Neural-network predictions for possibly hypothetical materials

With ML-r2SCAN+U, we obtain for Na₃NiNbO₅ (C2/m, #12) a predicted lowest direct bandgap of 3.7 eV. With ML-HSE06, we obtain for Zn₅In₄As₄Te₅ (Cmc2₁, #36) a predicted lowest direct bandgap of 1.2 eV. With ML-HSE06, we obtain for C17H8Br2F4O2 (P-1) a predicted lowest direct bandgap of 3.5 eV. Calculations on LiTaHfO5 (Ccc2) with ML-HSE06 yield a predicted lowest direct bandgap of 5.6 eV. With ML-HSE06, we obtain for AlSn₂PPd₆O₂₀ (C222, #21) a predicted lowest direct bandgap of 1.7 eV. Calculations on C₁₆H₁₂N₈S₂ (P1̄, #2) with ML-HSE06 yield a predicted lowest direct bandgap of 2.9 eV. With ML-HSE06, we obtain for Tl₃SnF₇ (P4/mbm, #127) a predicted lowest direct bandgap of 4.5 eV. Calculations on Fr₂UI₆ (Fm3̄m, #225) with ML-r2SCAN+U yield a predicted lowest direct bandgap of 1.6 eV. Calculations on RbLiMgH4 (P21/m) with ML-HSE06 yield a predicted lowest direct bandgap of 4.9 eV. Calculations on NaInMo₂O₈ (Pnma, #62) with ML-r2SCAN yield a predicted lowest direct bandgap of 4.1 eV. With ML-r2SCAN+U, we obtain for Zn₂Fe₃InO₈ (P4₃32, #212) a predicted lowest direct bandgap of 2.2 eV. With ML-r2SCAN+rVV10, we obtain for C4N4Te (P212121) a predicted lowest direct bandgap of 1.8 eV.